Surrogate-model predictions

We ran ML-predicted r2SCAN+rVV10 on Cmcm SrSn(111) on Pnma YScO3(100) (remark: this method failed a lab check: work of separation) and found that its work of separation W_sep is 1.14 J m-2.
We ran ML-predicted r2SCAN+rVV10 on a Cu₆Sn₅(001)/Rh₂P(100) stack and found that its work of separation W_sep is 3.36 J m-2.
When an Y₅Si₃(101̄0)/PrOCl(001) stack is calculated with ML-predicted r2SCAN+rVV10 (remark: this method failed a lab check: work of separation), the work of separation W_sep is 0.75 J m-2.
We ran ML-predicted r2SCAN+rVV10 on F-43m InP(100) on P4/nmm SmSF(001) and found that its work of separation W_sep is 0.45 J m-2.